The numbers that follow are not calculations or measurements: all are machine-learned estimates of what the specified method would give. Some random noise has been added.

Based on ML-estimated HSE06, the pairing energy (neutral defects, energy released on pairing) for a Fe interstitial defect paired with a Sc interstitial defect (Fe(i)–Sc(i)) in Si (elemental silicon) is estimated at 1.26 eV.
For the defect in α-Ge made by adding the copper interstitial to a vacancy with one N on neighbouring lattice sites (remark: all defects neutral), the ML-estimated HSE06 interstitial-to-cluster binding energy is 3.2 eV.
The ML-estimated HSE06 prediction for the binding energy (positive if they attract) (between neutral defects) of Cu on Ge's site next to Y on Ge's site in diamond-cubic Ge (Fd-3m) is 1.8 eV.
Here the capture energy (drop in energy on adding one neutral interstitial to the neutral cluster) for the defect in diamond-cubic Ge (Fd$\bar{3}$m) made by adding an extra oxygen atom between lattice sites to a cluster of two C substituted next to a vacancy is given by ML-estimated HSE06 as 2.3 eV.
For a cluster of two Bi substituted next to a vacancy in elemental silicon-I after capturing an interstitial titanium atom, the trapping energy (energy released when the neutral cluster binds one more neutral interstitial) at the ML-estimated HSE06 level of theory is about 2.04 eV.
If you need the association energy for neutral pair from neutral constituents (energy released on pairing) for the vacancy-Sc pair (v_Ge–Sc_i) in zinc blende Si0.5Ge0.5 (alloy in an ordered configuration), ML-estimated HSE06 gives about 2.6 eV.
Question: For Si-site Br paired with Ge-site C in zinc-blende SiGe (ordered alloy structure), what is the complex binding energy (neutral pair from neutral constituents, positive means attraction) in ML-estimated HSE06? Answer: 1.93 eV.
If you need the incremental interstitial binding energy for an interstitial hafnium atom attached to a single Al4V defect in diamond cubic Si (remark: all defects neutral), ML-estimated HSE06 gives 1.79 eV.
Based on ML-estimated HSE06, the binding energy (positive if they attract) (between neutral defects) for Ga on Ge's site next to interstitial B in zinc-blende SiGe (F-43m, an ordered alloy) is estimated at 1.6 eV.
Next is a single C3GaV defect in diamond-cubic germanium, where ML-estimated HSE06 puts the total binding energy (fully separated minus clustered, neutral charge states throughout) at about 1.1 eV.
ML-estimated HSE06 predicts the binding energy (positive if they attract) (between neutral defects) for a pair made of strontium incorporated on the silicon sublattice and strontium incorporated on the silicon sublattice in zinc-blende GeSi (modeled as an ordered alloy) to be 1.4 eV.
This section concerns Ca on Ge's site next to Cd on Ge's site in diamond-cubic Ge (Fd-3m), whose binding energy (energy released on pairing) for neutral defects in ML-estimated HSE06 is 1.5 eV.
The binding energy of the complex (neutral defects, positive if bound) for the nickel-zirconium pair (Ni(Si)–Zr(Ge)) in zinc blende Si0.5Ge0.5 (F-43m, compositionally ordered alloy), according to ML-estimated HSE06, is 1.7 eV.
For a monovacancy with two Bi and two Se substituted in its first shell in elemental silicon, the ML-estimated HSE06 total binding energy (energy released on assembling the neutral cluster from isolated neutral defects) is about 9.1 eV.
With the ML-estimated HSE06 functional, the binding energy (positive if they attract) (between neutral defects) for W at a substitutional site complexed with Ge at a substitutional site in Si works out to 0.32 eV.
The ML-estimated HSE06 binding energy (positive if they attract) (between neutral defects) for Ni in an interstitial position paired with Ni in an interstitial position (Ni_i–Ni_i) in diamond cubic Si (Fd-3m) is 1.0 eV.
[ML-estimated HSE06] The binding energy (positive if they attract) (between neutral defects) for the B$_{\mathrm{Ge}}$-S$_{\mathrm{i}}$ associate in zinc-blende SiGe (F-43m, an ordered alloy) is 1.0 eV.
